ML-r²SCAN+rVV10 with HSE06 band edges gives Pm-3m ScAl3(110) on P-3m1 Hf2N2S(0001) (remark: this method failed a lab check) a φBn of -0.05 eV. ML-r²SCAN+rVV10 with HSE06 band edges gives Li replacing Cd in HgCdSeS (R3m) (remark: further charges may be stable) an acceptor level (0/1−) above Ev of 0.01 eV. ML-DFT (r2SCAN) predicts that HgTi₅Nb₆O₂₆ (P2/m) has a predicted bandgap energy of 2.36 eV. ML-r²SCAN+U predicts that Rb₈EuH₃O₂ (Pca2₁) has an intraband plasma frequency of 0.61 eV.